- triclinic C14H12ClThO2 (#2): ML-r2SCAN+rVV10 spacing of the two lowest CBs 0.04 eV
- cubic RbBaZrNbWO9 (#216): ML-r2SCAN spacing of the two lowest CBs 0.01 eV
- monoclinic NaTl7Te2PbS3 (#14): ML-r2SCAN+rVV10 spacing of the two lowest CBs 0.20 eV
- tetragonal Rb21Te4Br9O2 (#139): ML-r2SCAN+rVV10 spacing of the two lowest CBs 0.55 eV